ML estimates for known or invented materials

With ML-DFT (r2SCAN), we obtain for BaCoF (R-3m) a volume per atom of 22 A^3/atom.